ML-PBEsol with spin–orbit coupling gives PdPtBi6 (R-3) an intrinsic resistivity at 300 K of 43.5 μΩ cm. ML-r2SCAN+rVV10 gives AsF5 (P63/mmc) an electron effective mass of 0.91 m0. an ML model of a dielectric-dependent hybrid with spin–orbit coupling predicts that the K0.5Ag0.5Nb0.75Sb0.25O3/La0.5Y0.5ScO3 heterojunction, strained to NaSbO3 (001) (remark: this method failed a lab check) has a band offset CBM(La0.5Y0.5ScO3) − CBM(K0.5Ag0.5Nb0.75Sb0.25O3) of 3.29 eV. ML-r2SCAN gives a (3 1 0)-oriented C3N2Zr6 surface (C2/m, #12) a γ_surf of 1.82 J m⁻².